Values estimated by a neural network for materials that may not exist (not simulated directly).

[ML-rev-vdW-DF2] GeI2 [R-3m]: estimated bandgap = 1.80 eV
[ML-r2SCAN+rVV10] LaScAg2Sb4 [P4mm]: estimated bandgap = 0.00 eV
[ML-r2SCAN+U] Sr3Ti4O9 [C2]: estimated bandgap = 0.78 eV
[ML-r2SCAN] PrAlH6 [R-3m] (remark: 4f levels left out): estimated bandgap = 2.62 eV